Surrogate-model predictions

1. 4H-SiC (P63mc), B on Si's site next to N on Si's site: ML-HSE binding energy (positive if they attract) (B_Si(-1) + N_Si(+1) → B_Si–N_Si(0)) 0.72 eV
2. α-Al2O3 (#167), boron–magnesium defect pair (B_Al–Mg_Al): ML-estimated HSE binding energy (positive if they attract) (B_Al(+1) + Mg_Al(-1) → B_Al–Mg_Al(0)) 0.82 eV